Machine-learning estimates, not calculations

MAX-phase Ti₂GaN (0001)/hexagonal YCu₅ (0001) stack; ML-r²SCAN+rVV10; interface separation energy: 4.58 J m-2
cubic NbO (100)/pyrochlore Gd₂Sn₂O₇ (110) stack; ML-r²SCAN+rVV10 (remark: this method failed a lab check: work of separation); interface separation energy: 1.89 J m-2
orthorhombic CaAg (010)/orthorhombic Co₂Si (001) stack; ML-r²SCAN+rVV10; interface separation energy: 2.28 J m-2
tetragonal MnIr (110)/cubic Nb₃Sn (110) stack; ML-r²SCAN+rVV10; interface separation energy: 4.67 J m-2
film of Ni (001) on Ta₂C (011̄2); ML-r²SCAN+rVV10 (remark: this method has passed no lab check, and failed one on pairs that react); work of interfacial separation per unit area: 4.39 J m-2
trirutile Bi₂MgO₆ (110)/cubic ZnS (110) stack; ML-r²SCAN+rVV10; interface separation energy: 1.36 J m-2
L12 HfIr₃ (111)/bcc Li (111) stack; ML-r²SCAN+rVV10; interface separation energy: 2.78 J m-2
hexagonal Mg (101̄0)/WC-type MoP (101̄1) stack; ML-r²SCAN+rVV10; interface separation energy: 2.44 J m-2
hexagonal Ti₂InN (0001)/hexagonal BaAgSb (0001) stack; ML-r²SCAN+rVV10 (remark: this method failed a lab check: work of separation); interface separation energy: 0.66 J m-2
P-6m2 TaN(10-11) on Cmcm Nb2B3(111); ML-r²SCAN+rVV10; interface separation energy: 3.58 J m-2
P4/nmm BaZrN2(001) on C2/m BiS2(10-1); ML-r²SCAN+rVV10; interface separation energy: 1.18 J m-2
film of Tl (0001) on LiCl (001); ML-r²SCAN+rVV10 (remark: this method failed a lab check: a work of adhesion's change between two substrates); work of interfacial separation per unit area: 0.31 J m-2
trigonal Co₂AlSi₂ (0001)/anti-ThCr2Si2-type Gd₂BiO₂ (001) stack; ML-r²SCAN+rVV10; interface separation energy: 2.43 J m-2
cubic Mo₃Si (111)/orthorhombic TaVO₅ (010) stack; ML-r²SCAN+rVV10 (remark: this method failed a lab check: work of separation); interface separation energy: 2.27 J m-2
orthorhombic Ca₃SiO (110)/monoclinic Bi₂O₃ (010) stack; ML-r²SCAN+rVV10; interface separation energy: 1.04 J m-2
hexagonal InN (101̄0)/monoclinic ZnWO₄ (110) stack; ML-r²SCAN+rVV10; interface separation energy: 2.25 J m-2
R32 Ni3S2(01-12) on P63/mmc Cr2AlC(10-10); ML-r²SCAN+rVV10; interface separation energy: 2.46 J m-2
orthorhombic Pd₂B (110)/α-BiNbO₄ (010) stack; ML-r²SCAN+rVV10 (remark: this method failed a lab check: work of separation); interface separation energy: 0.83 J m-2
P63/mmc NbSe2(0001) on P6/mmm YGa2(0001); ML-r²SCAN+rVV10; interface separation energy: 2.73 J m-2
P-6m2 MoP(0001) on R-3m Y2C(0001); ML-r²SCAN+rVV10; interface separation energy: 3.45 J m-2
P-3m1 Cs2PtC2(10-10) on I41/amd TiO2(112); ML-r²SCAN+rVV10; interface separation energy: 0.46 J m-2
hexagonal NbB₂ (112̄0)/tetragonal CsN₃ (100) stack; ML-r²SCAN+rVV10 (remark: this method failed a lab check: work of separation); interface separation energy: 0.84 J m-2
rutile RuO₂ (100)/tetragonal CsN₃ (112) stack; ML-r²SCAN+rVV10 (remark: this method failed a lab check: work of separation); interface separation energy: 0.98 J m-2
Cmc21 Rb2S3(010) on Fm-3m CdO(100); ML-r²SCAN+rVV10; interface separation energy: 0.5 J m-2